Values estimated by a neural network (not simulated directly):

Task: estimate the ML-r²SCAN+U shifted to the HSE06 gap result for trigonal Cr2BiCl2O10 [P-3, #147].
Answer: refractive index at 589 nm 1.98

Q: What does ML-r²SCAN+rVV10 shifted to the HSE06 gap give for monoclinic C6H8ClMoO3 [P21/c, #14]?
A: The refractive index at 589 nm is 1.95.

Task: estimate the ML-r²SCAN shifted to the HSE06 gap result for K2Al2Si3O10 [P1].
Answer: refractive index at 589 nm 1.51

Task: estimate the ML-r²SCAN shifted to the HSE06 gap result for RbNaCeF6 [P-31c].
Answer: refractive index at 589 nm 1.44

Task: estimate the ML-r²SCAN shifted to the HSE06 gap result for tetragonal NaCr2PaO8 [I-4m2, #119].
Answer: refractive index at 589 nm 2.37

Q: What does ML-r²SCAN+U shifted to the HSE06 gap give for CaCdCoF6 [P42nm]?
A: The refractive index at 589 nm is 1.50.

Task: estimate the ML-r²SCAN shifted to the HSE06 gap + SOC result for trigonal Y2Bi4Se9 [P-3c1, #165].
Answer: refractive index at 589 nm 4.42

Task: estimate the ML-r²SCAN+rVV10 shifted to the HSE06 gap result for trigonal ordered GaTe0.5S0.5 [P3, #143].
Answer: refractive index at 589 nm 3.10

Task: estimate the ML-r²SCAN shifted to the HSE06 gap result for tetragonal K2SrCeF8 [I-4m2, #119].
Answer: refractive index at 589 nm 1.54

Task: estimate the ML-r²SCAN+rVV10 shifted to the HSE06 gap result for monoclinic Na4Ga6Cu6Te7Se8S [Cc, #9].
Answer: refractive index at 589 nm 2.78

Q: What does ML-r²SCAN+rVV10 shifted to the HSE06 gap give for monoclinic Zn2(SeO3)I2 [P21/c, #14]?
A: The refractive index at 589 nm is 2.00.

Task: estimate the ML-r²SCAN shifted to the HSE06 gap result for orthorhombic CuCa3F9 [Cmce, #64].
Answer: refractive index at 589 nm 1.56

Q: What does ML-r²SCAN+rVV10 shifted to the HSE06 gap give for cubic Fr2HfCl6 [Fm-3m, #225]?
A: The refractive index at 589 nm is 1.80.

Q: What does ML-r²SCAN shifted to the HSE06 gap give for hexagonal ordered Cd0.2Zn0.8S [P63mc, #186]?
A: The refractive index at 589 nm is 2.38.

Q: What does ML-r²SCAN+rVV10 shifted to the HSE06 gap give for triclinic C15H18N2O2 [P1, #1]?
A: The refractive index at 589 nm is 1.74.

Task: estimate the ML-r²SCAN shifted to the HSE06 gap result for SrSO4 [Pnma].
Answer: refractive index at 589 nm 1.66

Q: What does ML-r²SCAN shifted to the HSE06 gap give for monoclinic Rb2B2S3O13 [P21/c, #14]?
A: The refractive index at 589 nm is 1.55.

Q: What does ML-r²SCAN shifted to the HSE06 gap give for orthorhombic K3CuH7 [Fmm2, #42]?
A: The refractive index at 589 nm is 1.85.

Task: estimate the ML-r²SCAN+rVV10 shifted to the HSE06 gap result for monoclinic K2As4S7 [C2/c, #15].
Answer: refractive index at 589 nm 2.74

Q: What does ML-r²SCAN shifted to the HSE06 gap give for monoclinic ErGaSiO6 [C2/c, #15]?
A: The refractive index at 589 nm is 1.84.

Task: estimate the ML-r²SCAN shifted to the HSE06 gap result for triclinic RbHP2O6 [P-1, #2].
Answer: refractive index at 589 nm 1.53

Task: estimate the ML-r²SCAN shifted to the HSE06 gap result for rhombohedral Y3Bi3GeS8 [R-3m, #166].
Answer: refractive index at 589 nm 3.62

Task: estimate the ML-r²SCAN shifted to the HSE06 gap result for Na3Ca6Pu3Co6O26 [P21/c].
Answer: refractive index at 589 nm 2.93

Task: estimate the ML-r²SCAN+U shifted to the HSE06 gap result for orthorhombic Si4MnO8 [Cmmm, #65].
Answer: refractive index at 589 nm 1.69